# Learned estimates of DFT results (not first-principles results)

monoclinic As6 Cs3 Sr2 U1 in C2/m; ML-r2SCAN+U; CBM effective mass 6.2 m_e
rhombohedral Ce3 Pu1 Rb4 S8 in R3̄m; ML-r2SCAN+rVV10; CBM effective mass 18.5 m_e
orthorhombic Ba1 S6 Te3 in Cmc2₁; ML-r2SCAN+rVV10; CBM effective mass 0.57 m_e
Cu3MgV4O14 in P1; ML-r2SCAN; CBM effective mass 8.8 m_e
C10H24Br2GeP2 in C2/c; ML-r2SCAN+rVV10; CBM effective mass 1.99 m_e
monoclinic Eu1 F1 O4 W1 in P2₁/c; ML-r2SCAN; CBM effective mass 39 m_e
triclinic C₂₀H₁₀N₄O₂ in P1̄; ML-r2SCAN+rVV10; CBM effective mass 3.6 m_e
CaGa5P3O16 in I41/amd; ML-r2SCAN; CBM effective mass 0.42 m_e
SrBe19MoO21 in P21/c; ML-r2SCAN; CBM effective mass 4.3 m_e
triclinic Ga2 Ge1 Ra1 S6 in P1; ML-r2SCAN+rVV10; CBM effective mass 1.18 m_e
trigonal B1 Se1 in P3̄m1; ML-r2SCAN+rVV10; CBM effective mass 0.39 m_e
triclinic Cr1 F6 Nb1 in P1̄; ML-r2SCAN+U; CBM effective mass 9.0 m_e
monoclinic Ga1 I6 In3 Tl2 in C2/m; ML-r2SCAN+rVV10; CBM effective mass 0.31 m_e
triclinic C₂H₁₈CdN₂O₁₂S₂ in P1̄; ML-r2SCAN+rVV10; CBM effective mass 0.71 m_e
monoclinic Br1 Ir1 O3 Te1 in P2₁/c; ML-r2SCAN+rVV10; CBM effective mass 1.31 m_e
monoclinic Ca4 Pb1 Se5 in C2/m; ML-r2SCAN; CBM effective mass 0.46 m_e
monoclinic Ba1 S7 in C2; ML-r2SCAN+rVV10, without spin-orbit coupling, over all directions; CBM effective mass 1.14 m_e
rhombohedral As1 Ni1 O3 in R3̄; ML-r2SCAN+rVV10; CBM effective mass 1.22 m_e
rhombohedral Ca1 O16 Sr1 Zr7 in R3̄; ML-r2SCAN; CBM effective mass 3.9 m_e
orthorhombic Lu1 O6 Pb2 Ta1 in Pnma; ML-r2SCAN+rVV10; CBM effective mass 0.53 m_e
trigonal Cl6 Li1 Rb1 Sn1 in P312; ML-r2SCAN+rVV10; CBM effective mass 1.40 m_e
triclinic Ga1 H1 I4 in P1̄; ML-r2SCAN+rVV10; CBM effective mass 1.26 m_e
orthorhombic Bi2 Ca1 O5 in Pbca; ML-r2SCAN; CBM effective mass 0.61 m_e
triclinic C₃₆H₂₀N₁₀O₁₀Pb₂ in P1̄; ML-r2SCAN+rVV10; CBM effective mass 6.5 m_e
monoclinic F2 N1 P1 Sr4 in C2/c; ML-r2SCAN; CBM effective mass 0.42 m_e
monoclinic Cl6 Co1 In1 K1 in C2; ML-r2SCAN+U+rVV10; CBM effective mass 27.4 m_e
AsNH2F2 in P21/c; ML-r2SCAN+rVV10; CBM effective mass 1.41 m_e
orthorhombic Cu1 Sc1 Se3 Sn1 in Pnma; ML-r2SCAN+rVV10; CBM effective mass 0.76 m_e
orthorhombic Al3 As2 Mg3 O3 P1 in Pnma; ML-r2SCAN+rVV10; CBM effective mass 0.37 m_e
orthorhombic Cd1 Se2 Zn1 in Cmc2₁; ML-r2SCAN+rVV10; CBM effective mass 0.121 m_e
monoclinic As1 Na1 O5 Zr1 in C2/c; ML-r2SCAN; CBM effective mass 0.61 m_e
rhombohedral Ca1 Ge8 O19 Zn2 in R3̄m; ML-r2SCAN; CBM effective mass 0.32 m_e